{"compound": "TbYGeSe5", "space_group": "Pban", "method": "ML-r²SCAN", "electronic permittivity by r2SCAN": 9.8}
{"compound": "cesium sodium magnesium arsenide CsNaMg2As2", "space_group": "P4mm", "system": "As vacancy defect", "method": "ML-r2SCAN+rVV10 with HSE06 band edges", "remark": "further charges may be stable", "transition level above valence band (+1/0) [eV]": 1.63}
{"compound": "crystalline Mo3Zr on amorphous ZrO2 with 7 O/nm² between them", "method": "ML-r²SCAN", "remark": "a learned potential made the glass; this method failed a lab check", "effective work function [eV]": 3.95}
{"compound": "ScCo/N-terminated diamond(111)", "method": "ML-r2SCAN with HSE06 band edges", "remark": "this method failed a lab check", "electron barrier [eV]": 1.95}
{"compound": "amorphous W–Zr–Pd (67 at.% W, 19 at.% Zr and 14 at.% Pd)", "method": "ML-r²SCAN", "remark": "a learned potential made the glass", "density [g/cm³]": 14.82}
{"compound": "amorphous Sb–Se–S (17 at.% Sb, 79 at.% Se and 4 at.% S)", "method": "ML-r2SCAN+rVV10", "remark": "a learned potential made the glass", "formation energy [eV/atom]": 0.00}
{"compound": "TlCu2SbSe4", "space_group": "P3_121", "method": "ML-HSE06", "predicted band gap [eV]": 0.98}
{"compound": "F-43m ZnS(100) on Fd-3m Ge(110)", "method": "ML-r2SCAN+rVV10 with HSE06 band edges", "valence offset (film less substrate) [eV]": -1.99}
{"compound": "Fm-3m Th(100) on P63/mmc WS2(0001)", "method": "ML-r2SCAN+rVV10", "remark": "this method failed a lab check", "work of separation [J/m²]": 1.22}
{"compound": "Fe3Sn intermetallic", "space_group": "C2", "system": "(112) face", "method": "ML-r²SCAN", "work function [eV]": 4.46}
{"compound": "film of RuAl(110) on CsS(011), lattice match 4", "method": "ML-r2SCAN+rVV10 with HSE06 band edges", "remark": "this method failed a lab check", "electron barrier [eV]": 1.98}
{"compound": "interface of InAsSb (Sb content 12.5%) with Al0.5625Ga0.4375As0.125Sb0.875, coherently strained to (001)-oriented GaSb", "method": "ML-HSE06+SOC", "remark": "this method failed a lab check", "electron barrier from the first layer into the second [eV]": 1.29}